Surrogate-model predictions

Formula	Symmetry	System	Functional	Remark	Result
monoclinic HfO2	-	In on Hf's site next to La on Hf's site	ML-HSE06	shallow levels aren't counted	thermodynamic +1/0 level above the valence band 0.35 eV
bulk 2H-WS2	-	substitutional titanium on the tungsten sublattice next to a sulfur atom at an interstitial site	estimated HSE06	shallow levels aren't counted	ε(0/-1) referenced to the valence band edge 0.31 eV
α-quartz SiO2	P3221	Fe_Si-N_O pair	ML-predicted HSE06	shallow levels aren't counted	thermodynamic charge transition level (-1/-2) from the valence band 5.55 eV
Hf0.5Zr0.5O2 in hafnia's polar orthorhombic form, with Hf and Zr in alternate (001) planes	-	Mg on Zr's site next to interstitial Fe	ML-estimated HSE06	shallow levels aren't counted	transition level above valence band (0/-1) 3.06 eV
cubic BN	-	As_B-Co_i pair	ML-predicted HSE06	shallow levels aren't counted	transition level above valence band (+1/0) 4.26 eV
zinc-blende ZnS	F-43m	nearest-neighbor pair of Na substituting for Zn and N in place of one S atom	ML-HSE06	shallow levels aren't counted	transition level above valence band (0/-1) 0.6 eV
rock-salt MgO	-	first-neighbour pair formed by interstitial Be and Ca occupying one Mg site	surrogate HSE06	shallow levels aren't counted	energy of the +2/0 transition above the valence band top 5.27 eV
zinc-blende InP	-	complex of Ba in place of one In atom and a Sn atom occupying an In site	estimated HSE06	shallow levels aren't counted	location of ε(+1/0) above the valence band edge 0.09 eV
InGaZnO4	P2/m	N_O-Sc_Zn pair, an ordered alloy	estimated HSE06	shallow levels aren't counted	thermodynamic +1/0 level above the valence band 1.39 eV
2H-AlN	-	one Na atom in place of a host Al atom adjacent to one Ca atom in place of a host Al atom	ML-HSE06	shallow levels aren't counted	(-2/-3) level measured from the valence band maximum 2.51 eV
cubic Y2O3	Ia-3	nearest-neighbor pair of a Cl atom at an interstitial site and substitutional Hf on the Y sublattice	ML-HSE06	shallow levels aren't counted	transition level above valence band (-1/-2) 5.63 eV
diamond (C)	-	extra, interstitial nickel atom beside an extra, interstitial lithium atom	estimated HSE06	shallow levels aren't counted	transition level above valence band (+1/0) 3.08 eV
bulk 2H-WSe2	-	Re on the W sublattice directly beside Re occupying one W site	estimated HSE06	shallow levels aren't counted	transition level above valence band (+1/0) 0.74 eV
HfSiO4	I41/amd	C on Hf's site next to Si on Hf's site	surrogate HSE06	shallow levels aren't counted	0/-2 thermodynamic level (from VBM) 4.6 eV
zircon (ZrSiO4)	-	Re_Si substitutional defect paired with the K_i defect at nearest-neighbour distance	estimated HSE06	shallow levels aren't counted	thermodynamic charge transition level (0/-1) from the valence band 5.45 eV
α-Al2O3	-	Fe_Al-Ni_i complex	ML-predicted HSE06	shallow levels aren't counted	energy of the +2/+1 transition above the valence band top 2.45 eV